# Estimates from a network trained on simulations for possibly hypothetical materials (not calculations)

* R-3m Ba3Nb2O8(0001) on P-421m BaSe3(100): ML-r²SCAN+rVV10 with HSE06 band edges Ev(film) - Ev(substrate) -0.5 eV
* Pa-3 ZnSe2(100) on Fm-3m LiF(100): ML-r²SCAN+rVV10 with HSE06 band edges Ev(film) - Ev(substrate) 4.2 eV
* film of YN(100) on cubic Hf(100): ML-r²SCAN+rVV10 with HSE06 band edges Ev(film) - Ev(substrate) -0.8 eV
* film of Cu3NbSe4(100) on Si(110): ML-r²SCAN+rVV10 with HSE06 band edges Ev(film) - Ev(substrate) -0.5 eV
* film of BaF2(110) on BaMg2Sb2(0001): ML-r²SCAN+rVV10 with HSE06 band edges Ev(film) - Ev(substrate) -6.2 eV
* P4mm BaTiO3(100) on I23 Bi12GeO20(100): ML-r²SCAN+rVV10 with HSE06 band edges Ev(film) - Ev(substrate) -0.2 eV
* I4/mmm Sr4P2O(001) on Cmcm CaPtO3(110): ML-r²SCAN+rVV10 with HSE06 band edges Ev(film) - Ev(substrate) 0.9 eV
* film of PrOCl(001) on ferroelectric orthorhombic HfO2(100): ML-r²SCAN+rVV10 with HSE06 band edges (remark: 4f levels left out) Ev(film) - Ev(substrate) 0.4 eV